Estimates, from a fitted model

# ML-estimated c-axis length [nm]; ML-estimated formation enthalpy [eV/atom]; ML-estimated thermal conductivity [W/m·K]
Rb2Cd3SiAs4 (space group I4/mmm), 1.30, -0.40, 1.16
Co3Ge2SeS (space group R-3m), 1.33, -0.33, 2.35
ordered Ta1.5Nb0.5S3 (space group P6322), 1.19, -1.25, 4.82
Ba(ZnN)2 (space group I4/mcm), 0.82, -0.46, 3.41
Sr2SmCrO6 (space group I4/mmm), 1.12, -2.99, 2.00
SrBiPt (space group P63/mmc), 0.75, -0.83, 11.2
Cu0.6In0.144Mg0.096Sn0.16 (space group P63/mmc), 0.98, -0.11, 52
Ge2CCl2 (space group P-3m1), 0.84, -0.31, 2.86
MgFe0.8Mn0.2S2 (space group R-3m), 1.20, -1.13, 2.10
Sm7CoI12 (space group R-3), 1.30, -1.51, 0.54
InCoSbO (space group P4/nmm), 1.03, -0.75, 13.2
Pt5InB (space group P4/mmm), 0.84, -0.36, 32.2
PrCuIn5 (space group P4/mmm), 0.92, -0.36, 36.0
Nb3PC2 (space group P63/mmc), 1.25, -0.83, 29.5
TbAl3Cu (space group I4mm), 1.08, -0.48, 41.9
Ge0.03Sn0.97Sb2Te4 (space group R-3m), 4.11, -0.21, 0.72
C14 Laves phase HoRe2, 0.89, -0.25, 13.0